{"compound": "SbCH3F6", "space_group": "C2/c", "method": "ML-r2SCAN+rVV10", "electron band mass [mₑ]": 2.39}
{"compound": "Bi2GeTeO8", "space_group": "P-1", "method": "ML-r2SCAN+rVV10", "electron band mass [mₑ]": 0.72}
{"compound": "Zr3PuSe8", "space_group": "R-3m", "method": "ML-r2SCAN+rVV10", "electron band mass [mₑ]": 2.74}
{"compound": "Ra2As3O6Br", "space_group": "P21/m", "method": "ML-r2SCAN", "electron band mass [mₑ]": 1.25}
{"compound": "Mg3P8Te3", "space_group": "P21/m", "method": "ML-r2SCAN", "electron band mass [mₑ]": 0.55}
{"compound": "Sr3PbSe4", "space_group": "P-1", "method": "ML-r2SCAN, without spin-orbit coupling, over all directions", "electron band mass [mₑ]": 0.35}
{"compound": "Ni3Ta2H2O9", "space_group": "P321", "method": "ML-r2SCAN+U", "electron band mass [mₑ]": 4.9}
{"compound": "Li5MnO9P2", "space_group": "Ibam", "method": "ML-r2SCAN+U", "electron band mass [mₑ]": 5.0}
{"compound": "Sr3TaP3O", "space_group": "Pnma", "method": "ML-r2SCAN", "electron band mass [mₑ]": 0.94}
{"compound": "PaLa3K3Te8", "space_group": "R-3m", "method": "ML-r2SCAN+rVV10", "electron band mass [mₑ]": 1.61}
{"compound": "Ac5Te3H5S2", "space_group": "P63cm", "method": "ML-r2SCAN", "electron band mass [mₑ]": 0.72}
{"compound": "C9H14N2O2", "space_group": "P-1", "method": "ML-r2SCAN+rVV10", "electron band mass [mₑ]": 6.0}
{"compound": "GdSb3O9", "space_group": "Cc", "method": "ML-r2SCAN", "electron band mass [mₑ]": 0.39}
{"compound": "Fr2Sb2O7", "space_group": "C2/m", "method": "ML-r2SCAN", "electron band mass [mₑ]": 0.71}
{"compound": "Sr2BiCu3O6", "space_group": "P21", "method": "ML-r2SCAN", "electron band mass [mₑ]": 2.03}
{"compound": "Mn3Sb5O9I3", "space_group": "P-1", "method": "ML-r2SCAN+U", "electron band mass [mₑ]": 1.47}